Q: What does ML-r2SCAN+rVV10 with HSE06 band edges give for W on Sb's site in ScSbSe3 [R3m] (remark: further charges may be stable)?
A: The transition level above valence band (0/-1) is 0.75 eV.

Q: What does ML-HSE06 give for interstitial Cu in Sc6WO12 [R-3] (remark: further charges may be stable)?
A: The transition level above valence band (0/-1) is 4.18 eV.